| formula | method | remark | density (d) [g/cm³] |
|---|---|---|---|
| amorphous Ge35Se22Te43 | ML-r²SCAN+rVV10 | a learned potential made the glass | 5.05 |